* platinum, isolated Ag impurity: ML-r²SCAN ΔH$_{sol}$ (elemental solute reference) 0.06 eV